Approximate values from a learned model for known or invented materials (not first-principles results).

Formula  Symmetry  Method  Highest electromechanical coupling constant K² (thickness mode) [%]
SrAlFeO6  P213  ML-r2SCAN+U and HSE06  0.33
monoclinic Li<sub>2</sub>ZnSiTe<sub>3</sub>S  Cm  ML-r2SCAN  0.60